Surrogate-model predictions (not simulated directly).

With an ML model of a dielectric-dependent hybrid with spin–orbit coupling, we obtain for the junction between K₀.₅Ag₀.₅Ta₀.₇₅Nb₀.₂₅O₃ and Ba₀.₅Sr₀.₅Sn₀.₅Ti₀.₅O₃, coherently strained to (001)-oriented KTa₀.₅Sb₀.₅O₃ (remark: this method failed a lab check) a hole barrier from K₀.₅Ag₀.₅Ta₀.₇₅Nb₀.₂₅O₃ into Ba₀.₅Sr₀.₅Sn₀.₅Ti₀.₅O₃ of 0.46 eV.